Predictions of a model fitted to DFT for possibly hypothetical materials (not first-principles results):

[ML-r2SCAN+rVV10] CaMgBe4P4 (P2/m, No. 10): distance to the next valence band = 0.009 eV
[ML-r2SCAN+rVV10] C8H4FP3O3 (Cm, No. 8): distance to the next valence band = 0.082 eV